Estimated by a model fitted to DFT

Im-3m W(110) on P21/m TaSe3(10-2) | surrogate r2SCAN+rVV10 | W$_{sep}$ 2.2 J/m^2
Fm-3m TiC(100) on Pm-3n V3Ge(110) | surrogate r2SCAN+rVV10 | W$_{sep}$ 4 J/m^2
P63/mmc Zr(10-11) on Pnma ThS2(100) | surrogate r2SCAN+rVV10 (remark: this method failed a lab check: work of separation) | W$_{sep}$ 2.3 J/m^2
cubic BaF$_2$(110) on top of cubic K$_2$O(110) | surrogate r2SCAN+rVV10 | W$_{sep}$ 1.1 J/m^2
bcc W(111) on top of rhombohedral RbTmS$_2$(10-14) | surrogate r2SCAN+rVV10 (remark: this method failed a lab check: work of separation) | W$_{sep}$ 1.7 J/m^2
tetragonal Ta$_2$Si(101) on top of tetragonal CuAl$_2$(110) | surrogate r2SCAN+rVV10 | W$_{sep}$ 3.3 J/m^2
Ce(001)/NiSi(111) | surrogate r2SCAN+rVV10 (remark: this method has passed no lab check, and failed one on pairs that react) | W$_{sep}$ 3.2 J/m^2
cubic TiC(100) on top of rock-salt NdTe(100) | surrogate r2SCAN+rVV10 | W$_{sep}$ 1.4 J/m^2